Machine-learning estimates, not calculations

* 4H-SiC, single O atom replacing C immediately neighbouring the F-on-C substitution: ML-HSE06 pair binding energy (F_C(+1) + O_C(+1) → F_C–O_C(+2)) 0.57 eV